Learned estimates of DFT results

[ML-r2SCAN] Sm3Ir in Pnma: formation energy from the elements = -0.58 eV/atom
[ML-r2SCAN] NiPt2S3 in #119: formation energy from the elements = -0.47 eV/atom
[ML-r2SCAN+rVV10] MgZnGa2Al2Te2Se6 in P1: formation energy from the elements = -0.84 eV/atom
[ML-r2SCAN] Mg2ScIn3Rh12 in #87: formation energy from the elements = -0.38 eV/atom